Surrogate-model predictions

When the Si_Zn-Ta_Zn pair in zinc-blende ZnS is calculated with ML-predicted HSE06, the binding energy (positive if they attract) (Si_Zn(0) + Ta_Zn(+1) → Si_Zn–Ta_Zn(+1)) is 0.42 eV.